# ML estimates for materials that may not exist (not simulated directly)

ML-DFT-r2SCAN predicts that melilite-type Ca₂ZnGe₂O₇ has a largest phonon band gap of 134 cm-1.